Formula; Symmetry; Theory; Result
Ba4Hf3SnO12; P-1; ML-DFT-HSE06; electronic contribution to the dielectric constant 4.06
SrMgTe2O7; No. 40; ML-DFT-HSE06; electronic contribution to the dielectric constant 3.59
ZnSn(SO4)2; No. 148; ML-DFT-HSE06; electronic contribution to the dielectric constant 3.28
Tl2HfS3; No. 11; ML-DFT-HSE06; electronic contribution to the dielectric constant 7.73
C8H19NO8; No. 4; ML-DFT-r2SCAN; clamped-ion permittivity ε∞ computed with the r2SCAN functional 2.35
BiLa3S6; No. 11; ML-DFT-HSE06; electronic contribution to the dielectric constant 7.12
Ga2GeTe; No. 122; ML-DFT-HSE06; electronic contribution to the dielectric constant 12.7
CdTiSiO5; No. 15; ML-DFT-r2SCAN; electronic contribution to the dielectric constant 4.51
Er4SeS3F4; No. 64; ML-DFT-r2SCAN; clamped-ion permittivity ε∞ computed with the r2SCAN functional 5.43
Ac4Eu2Ti2SiO15; C2/c; ML-DFT-r2SCAN; electronic contribution to the dielectric constant 4.69
K3Co2PaO6; No. 12; ML-HSE06, on the structure from r2SCAN+U; electronic contribution to the dielectric constant 3.55
Rb2SeO4; No. 62; ML-DFT-HSE06; electronic contribution to the dielectric constant 2.37
Li3Zn4SbS8; No. 81; ML-DFT-r2SCAN; clamped-ion permittivity ε∞ computed with the r2SCAN functional 5.28
ScMo(BO3)2; No. 148; ML-HSE06, on the structure from r2SCAN+U; electronic contribution to the dielectric constant 3.79
K2F3; Imma; ML-r2SCAN and HSE06; electronic contribution to the dielectric constant 2.00
LaGdCuTiO6; Pc; ML-DFT-HSE06; electronic contribution to the dielectric constant 4.96